Rough figures, taken from calculations and perturbed at random.

For the segregation energy (from the interior of GaN) of S replacing N at the interface between In0.25Ga0.75N and the GaN(0001) substrate (2.85·10¹⁴ at./cm²), approximate HSE06 yields -0.5 eV.
The predicted binding energy (positive if they attract) (between neutral defects) for a pair made of a zinc substitutional on tin and a fluorine substitutional on oxygen (Zn_Sn–F_O) in rutile SnO2, using approximate HSE06, is about 2.73 eV.
Here the shift of the electron barrier for Sn for Si in plane 2 (site 1, with 1 Ge and 3 Si as neighbours) at a contact of amorphous Ti0.50(Si,Ge)0.50 on Si0.5Ge0.5, sample 13 is given by approximate r2SCAN (VASP, relaxed, force limit: 0.01, spin orbit: False) as -0.05 eV.
Result for a pair made of a silicon substitutional on germanium and an aluminum substitutional on germanium (Si_Ge–Al_Ge) in alpha-quartz GeO2 (P3121), approximate HSE06 level, binding energy (positive if they attract) (between neutral defects): -0.5 eV.
The approximate HSE06 functional places the metastable transition level below conduction band (+6/+5) for a pair made of a nitrogen substitutional on oxygen and a beryllium substitutional on gallium (N_O–Be_Ga) in β-Ga2O3 (remark: Be_Ga–N_O(+6) has rearranged away from the named sites; the host may rearrange around Be_Ga–N_O(+6); Be_Ga–N_O(+6) may not be converged) at 3.55 eV.
Method: approximate HSE06 + SOC; property: hole barrier from the first layer into the second; structure: MgS0.75Se0.0625Te0.1875/Zn0.125Mg0.875S0.9375Te0.0625 on InP(001); value: -0.08 eV.
Based on approximate r²SCAN, the segregation energy (from the interior of Si0.5Ge0.5) for P substituting for Ge or Si at the Si0.5Ge0.5/Si(110) heterointerface (1.19·10¹⁴ at./cm²) (remark: the alloy is an ordered stand-in) is estimated at about 0.0 eV.
